Estimates, from a fitted model

For each compound: ML-estimated lattice thermal conductivity [W/m·K]; ML-estimated melting temperature [K]; ML-estimated enthalpy of formation [eV/atom]
ScSi3 7.3, 1342, -0.39
V$_2$TeBr (C2/m, No. 12) 5.4, 1491, -0.72
Nb$_{0.8}$Ru$_{0.02}$Ni$_{0.98}$Sb 3.74, 1535, -0.37
Cu$_{0.01}$Bi$_2$S$_{2.9}$Te$_{0.1}$ 0.78, 1016, -0.31
Cu$_{0.01}$Bi$_{1.7}$Al$_{0.3}$Te$_2$Se 0.60, 889, -0.30
Li0.08ErNi0.92Sb (F-43m, no. 216) 2.67, 1727, -0.89
RbGdSiSe$_4$ 0.90, 1288, -1.44
K$_4$PdSb$_2$S$_8$ 1.04, 840, -0.84
Li6MnCo2P4 3.54, 1165, -0.66
Ti5GaAs2 7.8, 1999, -0.85
KGaTe$_2$W$_2$S$_4$ 1.70, 1234, -0.74
DyHoSn 3.92, 2076, -0.75
OsSb$_2$Ru 3.55, 1652, -0.09
InFeAg$_5$S$_5$ 0.56, 1052, -0.34
OsGe$_2$Te 4.18, 1368, -0.18
In$_{0.15}$Ga$_{0.85}$P 37.9, 1495, -0.49
Zr$_2$BiO (Cmcm, No. 63) 5.9, 1847, -1.72
BaAg$_2$Te$_2$ 0.498, 1296, -0.88
Zr$_{0.93}$Te$_{1.8}$S$_{0.2}$ 2.58, 1578, -1.09
Te$_{0.03}$Si$_{0.97}$O$_2$ (P3$_2$21, No. 154) 3.34, 1423, -3.09
GeSbTe$_3$ 0.75, 782, -0.13
ScAgS2 1.40, 1510, -1.43
Yb$_{0.94}$Os$_4$Sb$_{11.5872}$In$_{0.4828}$ 1.40, 1467, -0.21
PtIn$_2$Te (Im$\bar{3}$, No. 204) 1.23, 1063, -0.46
InNi$_4$As$_2$ 3.15, 1261, -0.33
Mn(LaS$_2$)$_2$ (C2/m, No. 12) 1.39, 1740, -2.07
Sr2ErMoP6 2.30, 1623, -0.96
Tm$_5$(GeCd)$_2$ 2.62, 1599, -0.67
Sr$_3$Ga$_{0.8}$Al$_{0.2}$Sb$_3$ 0.98, 1370, -0.97
Cu$_{0.001}$Ag$_{0.009}$Bi$_2$Te$_2$S 0.89, 895, -0.22
Sb$_{1.94}$Cr$_{0.06}$Te$_3$ 0.92, 851, -0.13
SbPS 2.49, 760, -0.19